Estimates for ideal, clean interfaces

a TiAl(101) coating on TiSi(110) was studied in ML-predicted r2SCAN+rVV10 (remark: this method has passed no lab check, and failed one on pairs that react), where its separation work equals 3 J/m².
Within ML-predicted r2SCAN+rVV10, P4/mmm TiAl(001) on Fm-3m NaCl(100) (remark: this method failed a lab check: work of separation) is found to have an ideal work of separation (W$_{sep}$) of 0.4 J/m².
Fm-3m HfC(100) on P3121 GeO2(01-11) was studied in ML-predicted r2SCAN+rVV10 (remark: this method failed a lab check: work of separation), where its ideal work of separation (W$_{sep}$) equals 1.9 J/m².
Fd-3m MgIn2S4(100) on Pm-3m TlBr(100) was studied in ML-predicted r2SCAN+rVV10, where its ideal work of separation (W$_{sep}$) equals 0.4 J/m².
tetragonal Hf$_2$Ge(112) on a cubic CoSi$_2$(110) substrate was studied in ML-predicted r2SCAN+rVV10, where its ideal work of separation (W$_{sep}$) equals 3.7 J/m².
hexagonal KSnAs(10$\bar{1}$0) on a cubic AlAs(100) substrate was studied in ML-predicted r2SCAN+rVV10, where its ideal work of separation (W$_{sep}$) equals 0.8 J/m².
Within ML-predicted r2SCAN+rVV10, tetragonal Nb$_5$Se$_4$(100) on an orthorhombic HfSi(210) substrate is found to have an ideal work of separation (W$_{sep}$) of 0.9 J/m².
cubic LaBi(100) on a hexagonal CrSi$_2$(10$\bar{1}$0) substrate was studied in ML-predicted r2SCAN+rVV10 (remark: this method failed a lab check: work of separation), where its ideal work of separation (W$_{sep}$) equals 1.8 J/m².
Within ML-predicted r2SCAN+rVV10, trigonal ZrTe$_2$(0001) on a cubic Ta$_3$Al$_2$C(110) substrate is found to have an ideal work of separation (W$_{sep}$) of 1.2 J/m².
Within ML-predicted r2SCAN+rVV10, orthorhombic BaGeO$_3$(001) on a SnSe(100) [Pnma] substrate is found to have an ideal work of separation (W$_{sep}$) of 0.5 J/m².
Within ML-predicted r2SCAN+rVV10, tetragonal WSi$_2$(110) on a cubic GaSb(111)B substrate (remark: this method failed a lab check: work of separation) is found to have an ideal work of separation (W$_{sep}$) of 2 J/m².
Within ML-predicted r2SCAN+rVV10, P63/mmc Be(10-11) on Pnma ZrPtGe(001) is found to have an ideal work of separation (W$_{sep}$) of 3.3 J/m².